None of the values below was calculated or measured; each is a machine-learned estimate of what the named method would yield. Some random noise has been added.

For phosphorus on the Si sublattice at the interface between LaPd₃ and Si(001) (remark: an idealized interface), the ML-predicted r2SCAN meta-GGA bulk-to-interface segregation energy is -0.69 eV.
Note on a Nb dopant on an Y site next to the O vacancy in cubic Y2O3 (Ia-3): pair binding energy (positive = bound) for neutral pair from neutral constituents with ML-predicted HSE06 hybrid DFT is about 0.0 eV.
Evaluating the work of separation (relaxed, with the impurity staying on whichever surface gives the lower energy) for the Cu(001)/N-terminated tungsten carbide-type TaN(101̄2) junction incorporating 8.0 boron atoms per square nanometre (remark: this method has passed no lab check, and failed one on pairs that react) with ML-predicted r2SCAN+rVV10 gives 2.44 J/m^2.
The binding energy of the complex for neutral pair from neutral constituents (positive if bound) for a defect pair of As replacing O and an O vacancy defect in alpha-Al₂O₃, according to ML-predicted HSE06 hybrid DFT, is 4.3 eV.
Turning to the HfSi/SiGe(110) interface with arsenic on the Si sublattice (remark: an idealized interface), the ML-predicted r2SCAN meta-GGA bulk-to-interface transfer energy (dopant energy at the best interface site minus that in the semiconductor) amounts to -1.29 eV.
The ML-predicted HSE06 hybrid DFT binding energy (positive if they attract) (between neutral defects) for Mg on Ge's site next to Sb on Ge's site in zinc-blende SiGe (F-43m, an ordered alloy) is 1.7 eV.
The table lists the ML-predicted r2SCAN meta-GGA relaxed film-substrate work of separation for Ti-terminated TiB₂(0001) covered first with 4.2 atoms of carbon per square nanometre and then with TiN(001) (remark: not checked against measurements) as 2.16 J/m^2.
